CuCa2F6 (space group No. 32) by ML-DFT (r2SCAN) → electron effective mass 32 electron masses
KNaCa2TiSiS7 (space group P-1) by ML-DFT (r2SCAN) → electron effective mass 4 electron masses
Si10H3Br2Cl2GaP2 (space group No. 1) by ML-r2SCAN+rVV10 → electron effective mass 0.6 electron masses
WMoTl2Li2F12 (space group No. 15) by ML-r2SCAN+U → electron effective mass 21 electron masses